Estimated by a model fitted to DFT

cubic BN, Mg-on-B substitution directly beside the La-on-B substitution by ML-predicted HSE06 (remark: shallow levels aren't counted) => +1/0 thermodynamic level (from VBM) 0.86 eV
rhombohedral LaAlO3, nearest-neighbor pair of Cd on the La site and C replacing an Al atom by ML-predicted HSE06 (remark: shallow levels aren't counted) => 0/-2 thermodynamic level (from VBM) 4.77 eV
bulk 2H-MoS2, Br_S-Cu_Mo pair by surrogate HSE06 (remark: shallow levels aren't counted) => transition level above valence band (-1/-2) 0.96 eV
zinc-blende SiC, single Cl interstitial in the first coordination shell of one Cl atom in place of a host C atom by ML-HSE06 (remark: shallow levels aren't counted) => thermodynamic +4/+2 level above the valence band 0.27 eV
cubic GaP, Cl_i-Fe_i pair by ML-HSE06 (remark: shallow levels aren't counted) => +2/+1 level, VBM-referenced 0.48 eV
ferroelectric orthorhombic HfO2, nearest-neighbour configuration of Re at a site normally held by Hf and a vacant Hf site by surrogate HSE06 (remark: shallow levels aren't counted) => transition level above valence band (-5/-6) 5.59 eV
baddeleyite (ZrO2), Ba on Zr's site next to N on O's site by surrogate HSE06 (remark: shallow levels aren't counted) => ε(+3/+2) above the valence band maximum 1.51 eV
bixbyite Y2O3, Cd at an Y site next to F in place of one O atom by ML-predicted HSE06 (remark: shallow levels aren't counted) => (0/-2) level measured from the valence band maximum 5.02 eV